Estimated by a model fitted to DFT

When a nearest-neighbor pair of substitutional Na on the Hf sublattice and Ca in place of one Hf atom in monoclinic HfO2 is calculated with ML-HSE06, the binding energy (positive if they attract) (Fermi level at the host's own trapped hole's level) is 0.51 eV. We ran ML-estimated HSE06 on F on S's site next to Ga on W's site in bulk 2H-WS2 and found that its binding energy (positive if they attract) (Fermi level at the conduction band's bottom) is 1.22 eV. We ran ML-predicted HSE06 on Al on Ga's site next to La on Ga's site in wurtzite GaN [P63mc] and found that its binding energy of the +1 complex is 0.1 eV. We ran ML-estimated HSE06 on the Li_Al-Ti_Al complex in alpha-Al2O3 [R-3c] and found that its fixed-charge binding energy for Li_Al(-1) + Ti_Al(+1) → Li_Al–Ti_Al(0) is 0.87 eV. We ran estimated HSE06 on the Cl_As-Hf_Al pair in zinc-blende AlAs [F-43m] and found that its binding energy for E_F pinned at the conduction band's bottom is 0.97 eV. We ran surrogate HSE06 on the Mo-on-Ga substitution adjacent to Br on the As sublattice in zinc-blende GaAs [F-43m] and found that its binding energy (positive if they attract) (Br_As(0) + Mo_Ga(0) → Br_As–Mo_Ga(0)) is 0.96 eV. We ran surrogate HSE06 on the Br_O-Ge_Zn pair in wurtzite ZnO and found that its stabilization energy of the pair in Br_O(+1) + Ge_Zn(+2) → Br_O–Ge_Zn(+3) is -1.27 eV. We ran estimated HSE06 on a single F atom replacing O next to the N interstitial in α-quartz SiO2 and found that its binding energy (positive if they attract) (Fermi level at the conduction band's bottom) is -0.2 eV. When substitutional F on the C sublattice paired with a Li_i interstitial in 4H-SiC [P63mc] is calculated with ML-HSE06, the binding energy associated with F_C(-1) + Li_i(+1) → F_C–Li_i(0) is 2.2 eV. When Ge substituting for La next to Re substituting for La in hexagonal La2O3 is calculated with estimated HSE06, the E_B (neutral) is 1.75 eV. We ran ML-predicted HSE06 on Fe on Zr's site next to La on Zr's site in monoclinic ZrO2 and found that its binding energy (attraction positive) for Fe_Zr(-1) + La_Zr(-1) → Fe_Zr–La_Zr(-2) is 0.1 eV. When interstitial Co next to interstitial Si in diamond cubic Si [Fd-3m] is calculated with surrogate HSE06, the binding energy with pair and constituents neutral is 1.56 eV. When Li on the Cd sublattice with a single As atom replacing Te as its nearest neighbour in zinc-blende CdTe [F-43m] is calculated with estimated HSE06, the neutral complex dissociation energy is 0.82 eV. We ran surrogate HSE06 on Ca occupying one Zn site paired with interstitial Co at nearest-neighbour distance in zinc-blende ZnSe and found that its binding energy (positive if they attract) (Ca_Zn(0) + Co_i(+2) → Ca_Zn–Co_i(+2)) is 0.15 eV. We ran estimated HSE06 on the Ba_Mg substitutional defect paired with the Ba-on-Mg substitution at nearest-neighbour distance in rock-salt MgO and found that its binding energy (positive if they attract) (Fermi level at the valence band's top) is -0.33 eV. When F on N's site next to Sn on Si's site in Si2N2O [Cmc21] is calculated with ML-predicted HSE06, the complex binding energy, F_N(0) + Sn_Si(-2) → F_N–Sn_Si(-2) is 2.03 eV.